At the ML-r2SCAN level, La2GdAlO6 [Pna21] shows an electronic permittivity of 4.2.

At the ML-r2SCAN level, Rh2(SeO3)3 [C2/c] shows a bulk modulus of 59 GPa.

At the ML-r2SCAN level, TaTi(211) surface [P42/mmc] shows a surface energy of 2.3 J/m2.

According to ML-r2SCAN+rVV10, the (31-1) surface of La4Cu2Se [C2/m] has a work function of 2.9 eV.

According to ML-r2SCAN with hybrid band edges, La0.8Ba0.2O1.02N0.25 on 4H-SiC (remark: a learned potential made the glass; this method failed a lab check) has an electron barrier of -0.4 eV.

According to ML-r2SCAN, Ni–Zr–B metallic glass (72 at.% Ni, 6 at.% Zr and 22 at.% B) (remark: a learned potential made the glass; the modulus is about 15% above a fully relaxed glass's) has a Young's modulus of 139 GPa.

According to ML-r2SCAN+rVV10 with HSE06 band edges, the Zn (0001)/LaOBr (001) interface has an electron barrier of 1.5 eV.

According to ML-r2SCAN, Sr3AlHO4 [I4/mcm] has an electronic permittivity of 3.4.

According to ML-r2SCAN, HgMgTe2 [R3m] (temperature: 300) has a mean lattice thermal conductivity with one isotope of each element at 300 K by the Boltzmann equation in r2SCAN of 1.8 W/(m K).

At the ML-r2SCAN level, NaAlTe2(111) surface [C2] shows a surface energy of 0.3 J/m2.

According to ML-r2SCAN, YZrO2N [I41/a] has a shear modulus of 72 GPa.

According to ML-r2SCAN+rVV10, a-WZrOx (W:Zr = 61:39) (remark: a learned potential made the glass) has a Young's modulus of 53 GPa.

According to ML-r2SCAN+rVV10 with HSE06 band edges, the Cd (10-10)–1L ZrS3 interface (remark: this method failed a lab check) has an electron barrier of 0.0 eV.

At the ML-r2SCAN level, Sc2Ti3Ga5FeCo7(01-12) surface [R3m] shows a surface energy of 2.1 J/m2.

According to ML-r2SCAN+rVV10 with HSE06 band edges, P6/mmm CoSn(10-10) on C2/c Y2MoO6(110) (remark: this method failed a lab check) has an electron barrier of 0.4 eV.

According to ML-HSE06, Ba2La4MgHgSe10 [Cmcm] has a predicted band gap of 1.9 eV.

According to ML-r2SCAN+rVV10 with HSE06 band edges, Ag(111) on Sc2O3(110) (bixbyite structure) has an electron barrier of 2.6 eV.

According to ML-r2SCAN with HSE06 band edges, Ho at the Sr position (Ho_Sr) in SrMgZnAs2 [P-1] (remark: further charges may be stable; 4f levels left out) has a transition level above valence band (+1/0) of 1.4 eV.

According to ML-HSE06, C32H26Ir2O2S4 [P-1] has a predicted band gap of 2.6 eV.

At the ML-r2SCAN+U level, ZrMn3B2MoO10 [R-3] (for T = 300 K) shows an isotopically pure lattice thermal conductivity of 3 W/(m K).

According to ML-r2SCAN, the neutral B vacancy (V_B) in Y2Ir2B [Immm] (B-rich chemical potentials) has a defect formation energy of 1.6 eV.

According to ML-r2SCAN with HSE06 band edges, Li at the Ca position (Li_Ca) in CaPdF6 [R-3] (remark: further charges may be stable) has a transition level above valence band (0/-1) of 1.6 eV.

According to ML-r2SCAN, amorphous SiO2/HfO2 with a mixed-oxide dipole layer (75% Pb, 25% Sr) (remark: a learned potential made the glass; this method failed a lab check; the HfO2 is largely crystalline) has a threshold shift of -1.01 V.

At the ML-r2SCAN+rVV10 with HSE06 band edges level, a film of Bi4O7 (010) [P-1] on Ag3PSe4 (010) [Pmn21] shows a valence offset (film less substrate) of -0.7 eV.

At the ML-HSE06 level, Mg3TiSe5 [P-4m2] shows a predicted band gap of 1.3 eV.

According to ML-r2SCAN, RbYHf2O6 [P2/m] has a static permittivity of 12.

At the ML-r2SCAN level, Sr2GeTe4 [P21/m] shows an electronic permittivity by r2SCAN of 7.8.

According to ML-r2SCAN+U and HSE06, Fe3N2(PN4)2 [P21/c] has a static permittivity of 11.

According to an ML model of a learned potential, a-Si–As–Te–S (12 at.% Si, 29 at.% As, 27 at.% Te and 32 at.% S) has a density of 3.7 g/cm³.

According to ML-r2SCAN+U, SrCo(CO3)2 [P-1] has a bulk modulus of 92 GPa.

According to ML-r2SCAN, K2NiSnSe4(112) surface [I4/mcm] has an ionization energy of 4.7 eV.

According to ML-HSE06 + SOC, Ag2HgSiTe2S2 [Fmm2] has a hole mass of 0.5 m_e.